At the ML-r2SCAN+rVV10 with HSE06 band edges level, Ir(111) on Bi2O3(010) (bismite structure) shows an electron injection barrier of 1.5 eV. At the ML-r2SCAN+rVV10 with HSE06 band edges level, a film of CuPd (110) on BeO (10−10) shows an electron injection barrier of 5.6 eV. According to ML-r2SCAN+rVV10 with HSE06 band edges, a film of Ni (001) on LiCl (001) has an electron injection barrier of 3.6 eV. According to ML-r2SCAN+rVV10 with HSE06 band edges, a film of TiAl (101) on Ca-terminated CaSnO3 (010) has an electron injection barrier of 0.0 eV. At the ML-r2SCAN+rVV10 with HSE06 band edges level, a film of Ni (111) on Sc2Si2O7 (111) shows an electron injection barrier of 2.3 eV. According to ML-r2SCAN+rVV10 with HSE06 band edges, a film of Cu (111) on CaZrO3 (001) has an electron injection barrier of 1.9 eV. At the ML-r2SCAN+rVV10 with HSE06 band edges level, Ni(111) on BaO-ended BaSnO3(001) (cubic perovskite structure) shows an electron injection barrier of -0.2 eV. According to ML-r2SCAN+rVV10 with HSE06 band edges, a film of Rh (111) on AlN (10−10) has an electron injection barrier of 3.4 eV. According to ML-r2SCAN+rVV10 with HSE06 band edges, a film of Ir (111) on YVO4 (100) has an electron injection barrier of 0.7 eV. At the ML-r2SCAN+rVV10 with HSE06 band edges level, a film of Tl (0001) on CaF2 (110) shows an electron injection barrier of 3.9 eV. According to ML-r2SCAN+rVV10 with HSE06 band edges, a film of Pt (001) on quartz-structured SiO2 (0001) has an electron injection barrier of 3.4 eV. At the ML-r2SCAN+rVV10 with HSE06 band edges level, a film of Ta (110) on CaWO4 (112) shows an electron injection barrier of 1.1 eV. At the ML-r2SCAN+rVV10 with HSE06 band edges level, a film of Sn (100) on NaTaO3 (120) shows an electron injection barrier of -0.1 eV. According to ML-r2SCAN+rVV10 with HSE06 band edges, a film of Ni (001) on Cu2O (111) has an electron injection barrier of 1.0 eV. At the ML-r2SCAN+rVV10 with HSE06 band edges level, a film of Cr (110) on Li2O (111) shows an electron injection barrier of 5.0 eV. At the ML-r2SCAN+rVV10 with HSE06 band edges level, a film of Al (111) on YF3 (111) shows an electron injection barrier of 3.2 eV. At the ML-r2SCAN+rVV10 with HSE06 band edges level, a film of Co (0001) on YPO4 (100) shows an electron injection barrier of 3.7 eV. According to ML-r2SCAN+rVV10 with HSE06 band edges, Sc(0001) on LaScO3(001) (orthorhombic perovskite structure) has an electron injection barrier of 1.1 eV. According to ML-r2SCAN+rVV10 with HSE06 band edges, a film of Pd (001) on Cu2O (111) has an electron injection barrier of 1.2 eV. According to ML-r2SCAN+rVV10 with HSE06 band edges, Ag(111) on SrO-ended SrTiO3(001) (cubic perovskite structure) has an electron injection barrier of 1.6 eV. At the ML-r2SCAN+rVV10 with HSE06 band edges level, a film of W (110) on LaScO3 (001) shows an electron injection barrier of 1.8 eV. At the ML-r2SCAN+rVV10 with HSE06 band edges level, Sb(0001) on CaF2(111) (fluorite structure) shows an electron injection barrier of 4.3 eV. According to ML-r2SCAN+rVV10 with HSE06 band edges, a film of Sb (0001) on SrF2 (110) has an electron injection barrier of 5.1 eV. At the ML-r2SCAN+rVV10 with HSE06 band edges level, a film of Rh (111) on TiO2-terminated BaTiO3 (001) shows an electron injection barrier of 0.3 eV. At the ML-r2SCAN+rVV10 with HSE06 band edges level, TiN(001) on Li2O(110) (antifluorite structure) shows an electron injection barrier of 2.6 eV. At the ML-r2SCAN+rVV10 with HSE06 band edges level, a film of Ir (111) on NaF (001) shows an electron injection barrier of 5.0 eV. At the ML-r2SCAN+rVV10 with HSE06 band edges level, a film of CoAl (110) on CaF2 (110) shows an electron injection barrier of 3.8 eV. According to ML-r2SCAN+rVV10 with HSE06 band edges, a film of Ni (111) on TeO2 (100) has an electron injection barrier of 2.0 eV. According to ML-r2SCAN+rVV10 with HSE06 band edges, a film of Nb (110) on ThO2 (111) has an electron injection barrier of 1.7 eV. According to ML-r2SCAN+rVV10 with HSE06 band edges, a film of Os (0001) on Si2N2O (010) has an electron injection barrier of 4.3 eV. According to ML-r2SCAN+rVV10 with HSE06 band edges, a film of Re (0001) on Y2O3 (110) has an electron injection barrier of 2.2 eV. According to ML-r2SCAN+rVV10 with HSE06 band edges, Cd(0001) on GaN(11−20) (wurtzite structure) has an electron injection barrier of 1.1 eV.